Estimates for ideal, clean interfaces

ML-estimated r²SCAN+rVV10 predicts that orthorhombic Pt₃Ge₂ (101) with a tetragonal Ir₃Si (001) overlayer has a work of separation per unit area of 3.39 J/m^2. ML-estimated r²SCAN+rVV10 gives t-ZrO₂ (001) with a tetragonal Cu₂ZnGeSe₄ (001) overlayer a work of separation per unit area of 0.44 J/m^2. ML-estimated r²SCAN+rVV10 predicts that cubic HoTl (110) with a D88 Ti₅Si₃ (10-10) overlayer has a work of separation per unit area of 2.97 J/m^2. ML-estimated r²SCAN+rVV10 predicts that cubic Laves phase ZrW₂ (110) with a hexagonal Hf₅Si₃ (10-10) overlayer has a work of separation per unit area of 6.17 J/m^2. ML-estimated r²SCAN+rVV10 predicts that tetragonal NiSi₃P₄ (100) with an orthorhombic CdP₂ (010) overlayer has a work of separation per unit area of 1.47 J/m^2. ML-estimated r²SCAN+rVV10 predicts that TiO₂ (110) [P4₂/mnm] with a hexagonal LiO (10-12) overlayer has a work of separation per unit area of 0.84 J/m^2. ML-estimated r²SCAN+rVV10 gives orthorhombic PtSi (011) with a hexagonal BaAg₅ (10-10) overlayer a work of separation per unit area of 2.17 J/m^2. ML-estimated r²SCAN+rVV10 gives trigonal MgCl₂ (0001) with a SnSe (010) [Cmcm] overlayer a work of separation per unit area of 0.24 J/m^2. ML-estimated r²SCAN+rVV10 gives P63/mmc Ti(0001) on I4/mmm Bi2O2Se(112) (remark: this method failed a lab check: work of separation) a work of separation per unit area of 4.61 J/m^2. ML-estimated r²SCAN+rVV10 predicts that tetragonal AgIn₅Se₈ (001) with a hexagonal CuScO₂ (11-22) overlayer has a work of separation per unit area of 1.1 J/m^2. ML-estimated r²SCAN+rVV10 predicts that Pnma Cr3C(010) on P63mc ZnO(10-10) (remark: this method failed a lab check: work of separation) has a work of separation per unit area of 2.91 J/m^2. ML-estimated r²SCAN+rVV10 gives Pm-3m BaMoO3(110) on Fm-3m SrF2(110) (remark: this method failed a lab check: work of separation) a work of separation per unit area of 0.87 J/m^2.